Surrogate-model predictions

When Pnma NiSi(001) on I-42m Zr3GeO8(001) is calculated with ML-predicted r2SCAN+rVV10 (remark: this method failed a lab check: work of separation), the separation work is 1.99 J/m2.